Machine-learning estimates, not calculations

At the ML-r2SCAN+rVV10 level, Pm-3m YZn(100) on Fm-3m ScB12(100) shows a work of separation of 3.9 J/m². According to ML-r2SCAN+rVV10, KPrO2 (10-14) [R-3m] with a W (110) [Pm-3n] overlayer (remark: this method failed a lab check: work of separation) has a work of separation of 1.29 J/m². According to ML-r2SCAN+rVV10, the ZnAl2O4 (001) (spinel type)/Ta (110) interface (remark: this method failed a lab check: a work of adhesion's change between two substrates) has a work of separation of 1.74 J/m². According to ML-r2SCAN+rVV10, SrCuAs (10-10) [P63/mmc] with an Ir3Ge7 (100) [Im-3m] overlayer (remark: this method failed a lab check: work of separation) has a work of separation of 1.73 J/m². At the ML-r2SCAN+rVV10 level, LiZn (100) [Fd-3m] with a Th (100) [Fm-3m] overlayer shows a work of separation of 1.81 J/m². According to ML-r2SCAN+rVV10, R-3c InF3(01-12) on I4/m Ba2CaWO6(101) has a work of separation of 0.79 J/m². According to ML-r2SCAN+rVV10, ZnSe2 (110) [Pa-3] with a Gd3Ga5O12 (110) [Ia-3d] overlayer has a work of separation of 1.2 J/m². At the ML-r2SCAN+rVV10 level, CaTiO3 (100) [Pnma] with a VB (010) [Cmcm] overlayer (remark: this method failed a lab check: work of separation) shows a work of separation of 2.78 J/m². According to ML-r2SCAN+rVV10, YSi (010) [Cmcm] with a Sb (0001) [R-3m] overlayer has a work of separation of 1.21 J/m². At the ML-r2SCAN+rVV10 level, MnPt (110) [P4/mmm] with a FeNi3 (100) [Pm-3m] overlayer shows a work of separation of 4.3 J/m². At the ML-r2SCAN+rVV10 level, Si (100) [Fd-3m] with a LaN (100) [Fm-3m] overlayer shows a work of separation of 3.47 J/m². According to ML-r2SCAN+rVV10, Ru2Si (001) [Pnma] with a Mg (10-10) [P63/mmc] overlayer has a work of separation of 2.7 J/m².